Ba₂SiTeF₁₂ in Fm3̄m was studied in ML-r²SCAN + SOC, where its r²SCAN energy gap with spin-orbit interaction equals 5.18 eV.
Cs3Sr2CaF9 in P-3m1 was studied in ML-r²SCAN + SOC, where its r²SCAN energy gap with spin-orbit interaction equals 7.32 eV.
Within ML-r²SCAN + SOC, S₆H₄B₂Cl₆N₂Te in C2/c is found to have a r²SCAN energy gap with spin-orbit interaction of 1.95 eV.
GeO in P2₁2₁2₁ was studied in ML-r²SCAN + SOC, where its r²SCAN energy gap with spin-orbit interaction equals 1.13 eV.
Within ML-r²SCAN + SOC, Li4In4Te6PbS3 in C2 is found to have a r²SCAN energy gap with spin-orbit interaction of 1.47 eV.
NbSc₂AgSe₆ in P2₁/c was studied in ML-r²SCAN + SOC, where its r²SCAN energy gap with spin-orbit interaction equals 0.33 eV.
TiMgSrO₄ in I4̄ was studied in ML-r²SCAN + SOC, where its r²SCAN energy gap with spin-orbit interaction equals 4.88 eV.
SnInZn₃TlF₁₄ in Cmcm was studied in ML-r²SCAN + SOC, where its r²SCAN energy gap with spin-orbit interaction equals 4.14 eV.
Within ML-r²SCAN + SOC, Hf₃H₄Ge₈O₄ in P1̄ is found to have a r²SCAN energy gap with spin-orbit interaction of 0.56 eV.
Cs₃OPF₆ in P4/mbm was studied in ML-r²SCAN + SOC, where its r²SCAN energy gap with spin-orbit interaction equals 5.39 eV.
Rb3Na4Hf3(BF4)F18 in Imm2 was studied in ML-r²SCAN + SOC, where its r²SCAN energy gap with spin-orbit interaction equals 7.54 eV.
Cs6TmMoP2O12 in P-1 was studied in ML-r²SCAN + SOC (remark: 4f levels left out), where its r²SCAN energy gap with spin-orbit interaction equals 1.41 eV.
Within ML-r²SCAN + SOC, Rb2SrCeS4 in P2/m is found to have a r²SCAN energy gap with spin-orbit interaction of 1.07 eV.
Within ML-r²SCAN + SOC, PbCuYS₃ in C2/c is found to have a r²SCAN energy gap with spin-orbit interaction of 1.46 eV.
CsCdScF6 in Imma was studied in ML-r²SCAN + SOC, where its r²SCAN energy gap with spin-orbit interaction equals 5.23 eV.
Within ML-r²SCAN + SOC, Hg₆Te₂W₄O₂₁ in P3 is found to have a r²SCAN energy gap with spin-orbit interaction of 2.00 eV.